Neither calculated nor measured, every value below is a machine-learned model's estimate of what the named method would find. Some random noise has been added.

The surrogate HSE06 binding energy (positive if they attract) (between neutral defects) for the Sn$_{\mathrm{Zn}}$–Sb$_{\mathrm{S}}$ pair in zincblende ZnS is 3.8 eV.
Note that the surrogate HSE06 binding energy (neutral pair from neutral constituents, energy cost of separating the pair) for the Pd_i-Co_i associate in Ge is 1.15 eV.
Going by surrogate HSE06, the total vacancy-dopant binding energy for a complex of one vacancy and one S and three In on adjoining lattice sites in germanium (Ge) (remark: all defects neutral) should be 5.4 eV.
The complex binding energy (neutral pair from neutral constituents, energy cost of separating the pair) that surrogate HSE06 assigns to a Cu–H defect pair (Cu_i–H_i) in Si-I is 1.1 eV.
Surrogate HSE06 | a single vanadium interstitial trapped by a vacancy decorated with three Al on adjacent substitutional sites in Si (silicon) | neutral-interstitial binding energy | 1.8 eV
In surrogate r2SCAN, the separation energy per unit area (after relaxation, impurity kept on the side that minimizes the energy) associated with Hf-terminated aluminium diboride-structured HfB2(0001) coated with K(110), with 10.9 atoms of fluorine per square nanometre at the boundary (remark: not checked against measurements) is 0.36 J m-2.
Surrogate HSE06 predicts the interstitial trapping energy (energy before capture minus energy after, neutral charge states throughout) for one iron atom in an interstitial position trapped by the As4V complex in diamond-cubic germanium (Fd-3m) to be 2.7 eV.
At the surrogate HSE06 level, the association energy for neutral defects (positive if bound) for a substitutional H impurity at the N site neighboring a substitutional Sb impurity at the Al site in wurtzite AlN (P63mc) is about 4.38 eV.
If you need the complex binding energy (positive if bound) for neutral defects for a vacancy of Zn next to Ni on Zn's site in zinc-blende ZnS (F-43m), surrogate HSE06 gives about 2.1 eV.
The surrogate r2SCAN+rVV10 functional places the relaxed work of separation (impurity left on the energetically preferred surface) for Ru(0001) on B-terminated aluminium diboride-structured ScB2(11-21) with a sheet density of 3.2e14 carbon atoms per cm² trapped beneath the film (remark: this method has passed no lab check, and failed one on pairs that react) at about 4.6 J m-2.
Note that the surrogate r2SCAN bulk-to-interface transfer energy (dopant energy at the best interface site minus that in the semiconductor) for substitutional boron in the interfacial region of Zr5Ge3/Ge(111) (remark: an idealized interface) is -0.66 eV.
Modelling TiN(001) on TaN(10-10) (tungsten carbide type) with 14.2 silicon atoms per square nanometre trapped beneath the film (remark: not checked against measurements) with surrogate r2SCAN, one finds that the work of separation (relaxed, with the impurity staying on whichever surface gives the lower energy) is 0.51 J m-2.
